Learned estimates of DFT results:

We ran ML-r2SCAN+rVV10 on I4/mcm Ta2Si(211) on Pmmn Cu3Ge(001) and found that its V_CPD is -0.36 eV.
When magnesium diboride (10-11)/cubic tantalum nitride (100) is calculated with ML-r2SCAN+rVV10, the V_CPD is 0.57 eV.
When BaAg5(10-10)/aluminum(110) is calculated with ML-r2SCAN+rVV10, the V_CPD is -0.45 eV.
When ScPd3(111)/titanium diselenide (0001) is calculated with ML-r2SCAN+rVV10, the V_CPD is -1.00 eV.
When sodium(110)/diiridium phosphide (110) is calculated with ML-r2SCAN+rVV10, the V_CPD is -2.26 eV.
When I4/mmm SrGa4(112) on Cmcm ZrSi(010) is calculated with ML-r2SCAN+rVV10, the V_CPD is -0.64 eV.
When aluminum(111)/VIr3(100) is calculated with ML-r2SCAN+rVV10, the V_CPD is -1.09 eV.
We ran ML-r2SCAN+rVV10 on tetragonal yttrium disilicide (103)/magnesium(0001) and found that its V_CPD is 0.43 eV.
We ran ML-r2SCAN+rVV10 on titanium(10-10)/YZn(110) and found that its V_CPD is 0.22 eV.
We ran ML-r2SCAN+rVV10 on Im-3m W(110) on P63/mmc MnSb(10-11) and found that its V_CPD is 1.41 eV.
We ran ML-r2SCAN+rVV10 on I4/mcm W2B(211) on R-3m Sb(0001) and found that its V_CPD is 0.70 eV.
We ran ML-r2SCAN+rVV10 on iron distannide (110)/Ru7B3(10-10) and found that its V_CPD is -0.32 eV.